Surrogate-model predictions

compound & method & remark & W_sep [J/m²] \\
\hline
β′-NbRu(111) deposited on tetragonal MnAl(001) & ML-predicted r²SCAN+rVV10 & - & 4.42 \\
cubic InP(110) deposited on orthorhombic Rh2O3(100) & ML-predicted r²SCAN+rVV10 & - & 1.54 \\
post-perovskite CaPtO3(110) deposited on c-BN(110) & ML-predicted r²SCAN+rVV10 & - & 2.23 \\
cubic ScAl3(100) deposited on orthorhombic Rh2S3(010) & ML-predicted r²SCAN+rVV10 & this method failed a lab check: work of separation & 2.63 \\
interface between Sc(0001) and KMgF3(110) & ML-predicted r²SCAN+rVV10 & this method failed a lab check: a work of adhesion's change between two substrates & 1.14 \\
ZrSi2-type HfGe2(010) deposited on hexagonal Ho(10-10) & ML-predicted r²SCAN+rVV10 & - & 3.27 \\
TiSi2(111) (Fddd) deposited on cubic YZn(110) & ML-predicted r²SCAN+rVV10 & - & 2.64 \\
antiperovskite Ti3InN(100) deposited on cubic CoCr2O4(100) & ML-predicted r²SCAN+rVV10 & this method failed a lab check: work of separation & 4.43 \\
tetragonal MoO2(001) deposited on tetragonal K2PtCl4(201) & ML-predicted r²SCAN+rVV10 & this method failed a lab check: work of separation & 0.59 \\
Pm-3m HoHg(110) on Fd-3m Si(111) & ML-predicted r²SCAN+rVV10 & this method failed a lab check: work of separation & 2.59 \\
bcc Li(111) deposited on tetragonal TiAl(001) & ML-predicted r²SCAN+rVV10 & - & 2.28 \\
cubic Sr3SnO(100) deposited on rhombohedral MgTiO3(10-14) & ML-predicted r²SCAN+rVV10 & this method failed a lab check: work of separation & 1.16 \\